We used a machine-learned model to estimate what the named method would give for every value below; these are not calculations or measurements. Some random noise has been added.

Checked the ML-estimated HSE06 neutral-state binding energy for an extra Cl atom between lattice sites immediately neighbouring one Si atom in place of a host N atom in wurtzite GaN and got 2.71 eV.
Note on a pair of adjacent defects in bulk 2H-WSe2 comprising an extra Al atom between lattice sites and Br at a site normally held by Se: binding energy (energy released when two neutral defects form a neutral pair) with ML-estimated HSE06 is 0.2 eV.
Result for the 1NN complex of the Mn interstitial with substitutional Hf on the Si site in Si2N2O (Cmc21), ML-estimated HSE06 level, neutral-pair binding energy (positive when the pair is more stable than its separate neutral parts): 1.1 eV.
The value we adopt for the ML-estimated HSE06 neutral-pair binding energy (positive when the pair is more stable than its separate neutral parts) of bixbyite Y2O3 containing Ru at an interstitial site and As substituting for O as nearest neighbours is 4.4 eV.
Question: For the nearest-neighbour configuration of vanadium at a site normally held by Si and Bi on the Si sublattice in 4H-SiC, what is the neutral binding energy (referenced to the two isolated neutral defects, positive if pairing is favoured) in ML-estimated HSE06? Answer: 0.97 eV.
Result for the nearest-neighbour pair of O at an interstitial site and a single S atom replacing O in orthorhombic Si2N2O, ML-estimated HSE06 level, association energy (energy released on pairing, with all species neutral): about 0.6 eV.
The ML-estimated HSE06 functional places the defect-defect binding energy for interstitial O directly beside the W_i defect in Ga2O3 (remark: all defects neutral) at 4.3 eV.
Here the neutral-pair binding energy (positive when the pair is more stable than its separate neutral parts) for the 1NN complex of Co at an interstitial site with the Al interstitial in BN (F-43m) is given by ML-estimated HSE06 as 3.7 eV.
For substitutional C on the O site and C occupying one Ce site on neighbouring sites in CeO2, the ML-estimated HSE06 neutral-state binding energy is about 4.13 eV.
In this work, the binding energy for a defect pair in ZnS with the C_i defect next to vanadium at a site normally held by Zn (remark: all defects neutral) at the ML-estimated HSE06 level is 4.3 eV.
With ML-estimated HSE06, the neutral binding energy (referenced to the two isolated neutral defects, positive if pairing is favoured) for a defect pair in AlN (P63mc) with the Cl_N substitutional defect next to Cr on the Al sublattice is about 1.49 eV.
The pair stabilization energy (energy saved by combining two neutral defects into a neutral complex) for a defect pair in zinc-blende GaP with Zr at an interstitial site next to the C_Ga substitutional defect, according to ML-estimated HSE06, is about 2.2 eV.
In the case of the defect formed when the V_Sc defect captures interstitial Mn in Sc2O3 (Ia-3), the association energy (energy released on pairing, with all species neutral) from ML-estimated HSE06 is 8.8 eV.
The ML-estimated HSE06 defect-defect binding energy for the H-on-Te substitution adjacent to a vacant Te site in zinc-blende CdTe (remark: all defects neutral) is about 1.2 eV.
The pairwise binding energy for the nearest-neighbour configuration of Cl occupying one O site and vanadium at a site normally held by Ce in CeO2 (Fm-3m) (remark: all defects neutral), according to ML-estimated HSE06, is about 2.0 eV.
If you need the pairing energy (isolated neutral defects minus neutral pair, positive if bound) for an extra O atom between lattice sites and an interstitial Co atom on neighbouring sites in SrTiO3, ML-estimated HSE06 gives 2.3 eV.
